Surrogate-model predictions

| Formula | Space group | System | Method | Remark | Trap level E_t − E_v (3−/−) [eV] |
|---|---|---|---|---|---|
| monoclinic HfO2 | P21/c, monoclinic | complex of a lanthanum atom occupying a hafnium lattice site and a barium atom occupying a hafnium lattice site | surrogate HSE06 | shallow levels aren't counted | 1.86 |